Properties predicted by machine learning for real and hypothetical materials (not first-principles results)

| compound | space group | method | remark | result |
|---|---|---|---|---|
| Zr(0001) on a Ga2O3(11−20) (corundum type) substrate | - | ML-r2SCAN+rVV10 with HSE06 band edges | - | electron barrier height 0.2 eV |
| (001)-oriented HfVGe surface | I4/mmm, #139 | ML-DFT (PBEsol) | - | work function 3.1 eV |
| CsMgF3 | P63/mmc, #194 | ML-DFT (r2SCAN) | - | static dielectric constant κ 6.4 |
| SbSr on an amorphous SiO2 substrate | - | ML-DFT (r2SCAN) | a learned potential made the glass; this method failed a lab check | EWF 3.1 eV |
| cubic Y2O3(110)/tetragonal BaSrTi2O6(100) [perovskite (110)] | - | ML-r2SCAN+rVV10 with HSE06 band edges | - | ΔEv (Y2O3 relative to BaSrTi2O6) -0.2 eV |
| Zn0.8125Cd0.1875S0.0625Se0.9375/In0.125Al0.4375Ga0.4375Sb on Al0.8125Ga0.1875Sb(001) | - | ML-HSE06 with spin–orbit coupling | this method failed a lab check | ΔEv (Zn0.8125Cd0.1875S0.0625Se0.9375 relative to In0.125Al0.4375Ga0.4375Sb) -1.1 eV |
| (101)-oriented Cu2Mg3S4 surface | P42/nmc, #137 | ML-r2SCAN+D4 | - | VBM depth below vacuum 4.6 eV |
| NaLiPaS3 | P21/m, #11 | ML-DFT (r2SCAN) | - | static dielectric constant κ 14 |
| HgSr2AlS4 | I-42m, #121 | ML-G0W0 with spin-orbit coupling | - | estimated energy band gap 1.8 eV |
| Ti alloyed with Mg (T = 700 K) | - | ML-DFT (r2SCAN) | - | ΔG_seg (bulk → GB) -0.2 eV |
| Al alloyed with Re (T = 450 K) | - | ML-DFT (r2SCAN) | - | ΔG_seg (bulk → GB) -0.3 eV |
| Na4Li2Lu4O9 | P21/m, #11 | ML-hybrid DFT (HSE06) | - | estimated energy band gap 5.1 eV |